# Surrogate-model predictions for materials that may not exist (not simulated directly)

Within ML-HSE06, Cu2GeWO6 in C2/c, #15 is found to have a predicted Eg of 2.3 eV. Ba2Tb2Co4O11 in P2/m, #10 was studied in ML-HSE06 (remark: 4f levels left out), where its predicted Eg equals 0.0 eV. Within ML-HSE06, Pr13H12ClN3O4 in C2/c, #15 (remark: 4f levels left out) is found to have a predicted Eg of 0.0 eV. Within ML-HSE06, RbMnHfS3 in Cmcm is found to have a predicted Eg of 0.0 eV. Mo3Te2Se4 in C2/c, #15 was studied in ML-HSE06, where its predicted Eg equals 1.2 eV. Within ML-HSE06, Rh2BiAs in Pmn21 is found to have a predicted Eg of 0.0 eV. Sr2CrF8 in C2/m, #12 was studied in ML-HSE06, where its predicted Eg equals 3.0 eV. Within ML-HSE06, Li3TlGe3Te5 in Pn-3m is found to have a predicted Eg of 0.9 eV. Sr4Sm4Ga3BiO16 in P4mm, #99 was studied in ML-HSE06 (remark: 4f levels left out), where its predicted Eg equals 2.9 eV. Within ML-HSE06, Cs7InTe4 in R-3m, #166 is found to have a predicted Eg of 2.0 eV. C13H9N3O2 in P2_1, #4 was studied in ML-HSE06, where its predicted Eg equals 3.0 eV. Within ML-DD-RSH-CAM, Cd2Al2S5 in P-3m1, #164 is found to have a predicted Eg of 2.6 eV. Sc2GaAlTe6 in P2_1/m, #11 was studied in ML-HSE06+D3, where its predicted Eg equals 1.2 eV. Within ML-HSE06, BaSrLi3Fe3F13 in P-1, #2 is found to have a predicted Eg of 3.9 eV. RbNaZn2Sb2 in P-3m1, #164 was studied in ML-HSE06, where its predicted Eg equals 1.1 eV. Within ML-HSE06, Lu2BeO4 in I4/mmm, #139 is found to have a predicted Eg of 3.7 eV.